Estimated by a model fitted to DFT

bulk 2H-WS$_2$ (space group P6$_3$/mmc), interstitial Zr diffusion, q=+2 by ML-r2SCAN => migration barrier 1.72 eV
SiC (space group F-43m), Ba migration by the interstitial mechanism, 3C, charge +2 by ML-r2SCAN => migration barrier 2.35 eV